Estimates for ideal, clean interfaces

With estimated r2SCAN+rVV10, we obtain for a tetragonal NbP(001)/cubic CeO2(111) stack (remark: this method failed a lab check: work of separation) an interface separation energy of 3.1 J/m². With estimated r2SCAN+rVV10, we obtain for P6/mmm NdGa2(10-12) on F-43m AlSb(110) (remark: this method failed a lab check: work of separation) an interface separation energy of 1.5 J/m². Calculations on a tetragonal Ti4O5(101)/hexagonal V2AlC(0001) stack with estimated r2SCAN+rVV10 yield an interface separation energy of 4 J/m². With estimated r2SCAN+rVV10, we obtain for Fd-3m YPt2(110) on I4/mmm VNi3(101) an interface separation energy of 4.7 J/m².